Values estimated by a neural network for materials that may not exist (not first-principles results).

With ML-r²SCAN, we obtain for RbAgBeS2 (Cmme) a m_h* of 0.7 mₑ.